| Crystal | Symmetry | Case | Functional | Remark | Result |
|---|---|---|---|---|---|
| ZnCaSeS | P3m1 | - | ML-r2SCAN+rVV10 | without LO-TO splitting | maximum zone-center phonon frequency (no LO-TO splitting) 315 cm⁻¹ |
| AlN | P42/mnm | Si_Al center | ML-r2SCAN with HSE06 band edges | further charges may be stable | (+/0) thermodynamic transition level above the valence band edge 5.06 eV |
| amorphous Fe40In28Ge20Al12 oxide | - | - | ML-r2SCAN+rVV10 | a learned potential made the glass | ΔE_form -2.05 eV/atom |
| Zr5Te6 | P-3m1 | - | ML-r2SCAN+rVV10 | without LO-TO splitting | maximum zone-center phonon frequency (no LO-TO splitting) 225 cm⁻¹ |
| AuPb2 on SiGe(110) | - | - | ML-r2SCAN | - | interface energy 0.73 J m-2 |
| interface of AlxGa1−xSb (x = 0.875) with AlxGa1−xSb (x = 0.3125) on a (001) GaSb substrate | - | - | ML-HSE06 with spin–orbit coupling | this method failed a lab check | valence band step from the second layer to the first layer -0.25 eV |
| Cmcm YGe(111)/P63/mmc WS2(0001) | - | - | ML-r2SCAN+rVV10 with HSE06 band edges | this method failed a lab check | electron Schottky barrier 0.37 eV |
| crystalline W3AlC4/amorphous Al2O3 gate stack, with 7 interfacial O atoms per nm² | - | - | ML-r2SCAN | a learned potential made the glass | W_sep (unrelaxed) 2.02 J m-2 |
| MgSrLi2F6 | R3 | - | ML-r2SCAN | - | shear modulus of elasticity 32.3 GPa |
| Sr6GeSb2Te2As4 | P1 | - | ML-r2SCAN+rVV10 | - | effective mass of electrons 0.40 mₑ |
| NiEr2Si3 | P21/c | (0 1 0) slab | ML-r2SCAN | - | vacuum work function 3.97 eV |
| interface of GaAs1−xSbx (x = 0.125) with InxGa1−xP (x = 0.5625) on a (001) GaAs substrate | - | - | ML-HSE06 with spin–orbit coupling | this method failed a lab check | conduction band step from the first layer to the second layer 0.15 eV |
| amorphous InGeSe (atomic ratio In:Ge:Se = 9:17:74) | - | - | ML-r2SCAN | a learned potential made the glass | static dielectric constant 10.3 |
| InLaBa3Sb4 | Cmc21 | K_Ba center | ML-r2SCAN+rVV10 with HSE06 band edges | further charges may be stable | (+/0) thermodynamic transition level above the valence band edge 0.01 eV |
| Ta2Sn2O7 | P2/c | N_O center | an ML model of the study of a defect (r2SCAN+rVV10, against HSE06's band edges, with one trapped carrier's self-interaction removed) | further charges may be stable | defect formation enthalpy at mid-gap EF under the growth conditions most favourable to the defect 1.62 eV |
| SnCrBa2O6 | Pnma | - | ML-HSE06 | - | estimated VBM–CBM gap 2.54 eV |
| NpYO4 | P21/c | (0 0 1) slab, from the bulk band edges | ML-r2SCAN | - | E_vac − E_VBM 4.80 eV |
| film of amorphous Si0.5Sc0.5O1.27N0.32 on GaN | - | - | ML-r2SCAN with hybrid band edges | a learned potential made the glass; this method failed a lab check | conduction band discontinuity (insulator relative to the semiconductor) 2.50 eV |
| Pt6AgFeMn3Cs2 | Cm | (1 1 0) slab | ML-r2SCAN | - | DFT-r2SCAN adsorption energy of atomic chlorine -1.91 eV |
| Sn8Sc8ZrO30 | P-3m1 | - | ML-r2SCAN+rVV10 | - | effective mass of electrons 0.62 mₑ |
| AsS | Pbcn | Ge on As's site | an ML model of the study of a defect (r2SCAN+rVV10, against HSE06's band edges) | further charges may be stable | defect formation enthalpy at mid-gap EF under the growth conditions most favourable to the defect 0.59 eV |
| interface of AlxGa1−xAs (x = 0.75) with In0.1875Al0.75Ga0.0625As0.125Sb0.875 on a (001) Al0.4375Ga0.5625As substrate | - | - | ML-HSE06 with spin–orbit coupling | this method failed a lab check | conduction band step from the first layer to the second layer -0.24 eV |
| ZnBe2Li3As3 | P3m1 | (0001) slab, from the bulk band edges | ML-r2SCAN | - | E_vac − E_VBM 3.07 eV |
| BaCa3Ni8Pd12 | Cmcm | - | ML-r2SCAN | - | enthalpy of formation -0.28 eV/atom |